Estimates from a network trained on simulations for real and hypothetical materials (not calculations)

At the ML-DFT (r2SCAN) level, a neutral Si vacancy defect in ordered Sr0.5Ca0.5Si2 (space group P-3m1) (Si-rich regime) shows a defect formation energy of 1.31 eV.

According to ML-r2SCAN+U, Ca2La2TaNbV2O12 (space group Pc) has a bulk modulus of 162 GPa.

According to ML-r2SCAN+rVV10 with HSE06 band edges, the sodium(110)/zinc oxide (11−20) (wurtzite structure) interface has an electron barrier of -0.41 eV.

At the ML-DFT-PBEsol level, Sn2Ti (space group Fd-3m) shows a resistivity at 300 K of 51 μΩ cm.

According to ML-r2SCAN+U, Mn5OF10 (space group P-31m) has a predicted band gap of 0.26 eV.

At the ML-DFT (r2SCAN) level, a (103)-oriented CuRh3Mg4 surface (space group I4/mmm) shows a work function of 3.89 eV.

According to ML-r2SCAN with HSE06's shift, amorphous 76.8ZrO2–13Al2O3–10.2TiO2 (mol%) (remark: a learned potential made the glass; this method failed a lab check) has a predicted Tauc gap of 4.56 eV.

According to ML-r2SCAN+rVV10, amorphous 81.1SiO2–8.1Lu2O3–10.8MgO (mol%) (remark: a learned potential made the glass) has a density of 3.31 g/cm³.